a-Hf0.52B0.48OxNy (N/(N+O) = 0.22) was studied in ML-r²SCAN+rVV10 (remark: a learned potential made the glass), where its energy of formation ΔEf equals -2.75 eV atom⁻¹.

amorphous Ba61S8Sn9Te22 was studied in ML-r²SCAN+rVV10 (remark: a learned potential made the glass), where its energy of formation ΔEf equals -1.21 eV atom⁻¹.

a-Ge25S44Sb31 was studied in ML-r²SCAN+rVV10 (remark: a learned potential made the glass), where its energy of formation ΔEf equals -0.12 eV atom⁻¹.

a-C58H16Ta26 (mass density 2.322 g cm⁻³) was studied in ML-r²SCAN+rVV10 (remark: a learned potential made the glass), where its energy of formation ΔEf equals 0.08 eV atom⁻¹.

Within ML-r²SCAN+rVV10, a-Si0.29Al0.25B0.24P0.22O1.865 (remark: a learned potential made the glass) is found to have an energy of formation ΔEf of -2.77 eV atom⁻¹.

a-Si0.55Hf0.23Ti0.17Zr0.05O2 was studied in ML-r²SCAN+rVV10 (remark: a learned potential made the glass), where its energy of formation ΔEf equals -3.21 eV atom⁻¹.

amorphous Co63Ba21B16 oxide was studied in ML-r²SCAN+rVV10 (remark: a learned potential made the glass), where its energy of formation ΔEf equals -2.13 eV atom⁻¹.

Ag72Ni7Si6Zn15 metallic glass was studied in ML-r²SCAN (remark: a learned potential made the glass), where its energy of formation ΔEf equals 0.07 eV atom⁻¹.

Within ML-r²SCAN+rVV10, amorphous As27Ge8In65 (remark: a learned potential made the glass) is found to have an energy of formation ΔEf of -0.07 eV atom⁻¹.

a-Ge15Sb14Se71 was studied in ML-r²SCAN+rVV10 (remark: a learned potential made the glass), where its energy of formation ΔEf equals -0.14 eV atom⁻¹.

amorphous Si44H24C20N12 at 1.624 g/cm³ was studied in ML-r²SCAN+rVV10 (remark: a learned potential made the glass), where its energy of formation ΔEf equals -0.04 eV atom⁻¹.

amorphous Co38Si36Nb26 oxide was studied in ML-r²SCAN+rVV10 (remark: a learned potential made the glass), where its energy of formation ΔEf equals -2.60 eV atom⁻¹.